ML-r²SCAN with HSE06 band edges predicts that Nb on Zn's site in La2ZnTiO6 in P21/c (remark: further charges may be stable) has a (+1/0) donor level above the valence band of 4.0 eV.

ML-HSE06 gives Br on Se's site in La2Se3 in P-1 (remark: further charges may be stable) a (+1/0) donor level above the valence band of 2.2 eV.